These calculated values have been blurred a little, so none is exact

crystal  space group  case  theory  remark  result
4H-SiC  P6₃mc  (B_Si + Mg_Si) complex  approximate hybrid DFT (HSE06)  B_Si–Mg_Si can rearrange into a lower defect  binding energy (energy released on pairing) for (B_Si–Mg_Si)⁰ from B_Si¹⁻ + Mg_Si¹⁺ 0.49 eV
ferroelectric orthorhombic HfO₂  -  (Ti_Hf + Va_Hf) complex  approximate hybrid DFT (HSE06)  Ti_Hf–v_Hf(-6) may not be converged; Ti_Hf–v_Hf can rearrange into a lower defect; v_Hf(-4) may not be converged; v_Hf can rearrange into a lower defect  binding energy (energy released on pairing) for Fermi level at the conduction band minimum -0.89 eV